Learned estimates of DFT results for real and hypothetical materials.

With ML-r2SCAN+rVV10 with HSE06 band edges, we obtain for Fddd TiSi2(111) on Pna21 MgSiN2(100) (remark: this method failed a lab check) an electron barrier of 2.8 eV.